Throughout this document, values are a machine-learned model's estimates of what the named functional would produce, not calculations or measurements. Some random noise has been added.

Question: For a single C adatom directly beside a single Au adatom in 1L WSe<sub>2</sub>, what is the pair binding energy (neutral charge states, negative if unbound) in ML-predicted HSE06? Answer: 1.3 eV.
In ML-predicted r2SCAN, the interfacial work of separation (both surfaces relaxed, impurity retained by the one that binds it more strongly) associated with the interface between Cu (001) and FeSi-type CoSi (110) containing 1.3e15 atoms/cm² of Cl (remark: not checked against measurements) is 1.6 J/m2.
The ML-predicted r2SCAN data give the relaxed interfacial work of separation for Ti (0001) in contact with rock salt-type ScN (001) across an interface containing H at 0.40 monolayer coverage (remark: not checked against measurements) as 3.1 J/m2.
We report the ML-predicted r2SCAN+rVV10 separation energy per unit area (after relaxation, impurity kept on the side that minimizes the energy) for the Au (111)-on-rhombohedral trifluoride-type AlF<sub>3</sub> (01-12) interface carrying 8.3 atoms of C per square nanometre (remark: this method failed a lab check: a work of adhesion's change between two substrates) as about 0.3 J/m2.
For an aluminum–palladium defect pair (Al_i–Pd_i) in Si, ML-predicted HSE06 gives the E_bind (> 0 is attractive) for neutral defects as about 0.6 eV.
We report the ML-predicted r2SCAN+rVV10 impurity-modified work of separation for a film of Ag (111) on ZrO<sub>2</sub> (-111) (baddeleyite type) with 3.0e14 atoms/cm² of Cl at the interface (remark: this method failed a lab check: a work of adhesion's change between two substrates) as 0.5 J/m2.
For the binding energy of the complex (neutral pair from neutral constituents, positive means attraction) for the (Co<sub>i</sub> + Au<sub>Si</sub>) complex in zinc blende Si<sub>0.5</sub>Ge<sub>0.5</sub> (ordered arrangement of the alloy atoms), the ML-predicted HSE06 value is 1.02 eV.
The entry for the manganese-fluorine pair (Mn_{Si}–F_{i}) in Si-I records the ML-predicted HSE06 binding energy (positive if they attract) (between neutral defects) as 1.13 eV.
The binding energy (positive if they attract) (between neutral defects) obtained with ML-predicted HSE06 for Ga on Si's site next to interstitial Cr in zinc-blende SiGe (F-43m, an ordered alloy) is 2.02 eV.
Result for a N–Bi defect pair (N(i)–Bi(P)) in InP, ML-predicted HSE06 level, binding energy (positive if they attract) (between neutral defects): 0.0 eV.
Next is a nitrogen–sulfur defect pair (N_Ge–Sᵢ) in diamond-cubic Ge, where ML-predicted HSE06 puts the binding energy (positive if they attract) (between neutral defects) at about 2.1 eV.
We consider S on Ge's site next to interstitial O in zinc-blende SiGe (F-43m, an ordered alloy), for which the ML-predicted HSE06 binding energy (positive if they attract) (between neutral defects) is 2.1 eV.
